Surrogate-model predictions

With estimated HSE06, we obtain for N_i carrying total charge -3 in garnet Y3Al5O12 a migration barrier of 1.5 eV.
Calculations on vacancy-assisted Cd on C sites (with V_C) in the +2 charge state in 4H-SiC with ML-predicted r2SCAN yield a migration barrier of 4.38 eV.